Estimates for ideal, clean interfaces

We ran estimated r²SCAN+rVV10 on polar orthorhombic ZrO₂(110) on a NiSi₃P₄(102) substrate and found that its work of separation is 1.9 J/m².
When β-MoTe₂(001) on a CaMg₂Sb₂(0001) substrate is calculated with estimated r²SCAN+rVV10 (remark: this method failed a lab check: work of separation), the work of separation is 0.4 J/m².
We ran estimated r²SCAN+rVV10 on Li(110) on a Nb₅Ge₃(101) substrate and found that its work of separation is 2 J/m².
We ran estimated r²SCAN+rVV10 on Te(101̄0) on a NbO₂(100) substrate and found that its work of separation is 0.5 J/m².